Y5RuRh4 in P4/mmm
functional: ML-r²SCAN
resistivity ρ at 300 K: 8.4 μΩ cm

Ni2 Pd1 in Immm
functional: ML-PBEsol
resistivity ρ at 300 K: 2.43 μΩ cm

B8 Cr1 Sb3 in P6_3/mmc
functional: ML-r²SCAN
resistivity ρ at 300 K: 16.3 μΩ cm

Co1 N2 Se2 in C2/m
functional: ML-PBEsol
resistivity ρ at 300 K: 52 μΩ cm

Dy2IrRh in Fm-3m
functional: ML-r²SCAN
resistivity ρ at 300 K: 7.0 μΩ cm

Ge2 Lu1 Mn2 in I4/mmm
functional: ML-PBEsol
resistivity ρ at 300 K: 95 μΩ cm

P4 Ru3 in P-1
functional: ML-r²SCAN
resistivity ρ at 300 K: 58 μΩ cm

LiRh2O4 in Fd-3m
functional: ML-r²SCAN
resistivity ρ at 300 K: 145 μΩ cm

N4 Nb8 Sn1 in C2/m
functional: ML-r²SCAN
resistivity ρ at 300 K: 89 μΩ cm

Cu3 Fe1 in I4/mmm
functional: ML-PBEsol
resistivity ρ at 300 K: 5.2 μΩ cm

Ca1 O12 Ti10 W1 in P-3m1
functional: ML-r²SCAN
resistivity ρ at 300 K: 76 μΩ cm

PdMgPt in Cmcm
functional: ML-r²SCAN
resistivity ρ at 300 K: 7.5 μΩ cm